Estimated by a model fitted to DFT

Calculations on As on Si's site next to Te on Si's site in 4H-SiC in P63mc with surrogate HSE06 yield a binding energy (Fermi level at mid-gap) of -0.92 eV.
With ML-predicted HSE06, we obtain for Zr substituting for Ga next to an extra, interstitial N atom in wurtzite GaN a binding energy for all-neutral constituents of 2.11 eV.
With estimated HSE06, we obtain for a tungsten atom occupying a lanthanum site beside substitutional gallium on the lanthanum sublattice in rhombohedral LaAlO3 in R-3c an energy released by the reaction Ga_La(0) + W_La(0) → Ga_La–W_La(0) of 0.33 eV.
Calculations on Si on the B site paired with a Co interstitial in bulk hexagonal BN with ML-HSE06 yield an association energy for Si_B(-1) + Co_i(0) → Si_B–Co_i(-1) of 1.39 eV.
With estimated HSE06, we obtain for Mo on Zn's site next to interstitial Mn in wurtzite ZnO a binding energy of the neutral pair of 0.74 eV.
Calculations on a complex of a Hf_Ge substitution and Sn substituting for Ge in α-quartz GeO2 in P3121 with ML-estimated HSE06 yield a binding energy for all-neutral constituents of -0.07 eV.
Calculations on tin in place of one aluminum atom next to tantalum in place of one aluminum atom in α-Al2O3 with ML-predicted HSE06 yield a complex binding energy, Sn_Al(-1) + Ta_Al(-2) → Sn_Al–Ta_Al(-3) of 0.72 eV.
Calculations on a nearest-neighbor pair of a Na_i interstitial and a vacant Si site in diamond cubic Si with ML-estimated HSE06 yield a binding energy associated with v_Si(-2) + Na_i(+1) → v_Si–Na_i(-1) of 1.32 eV.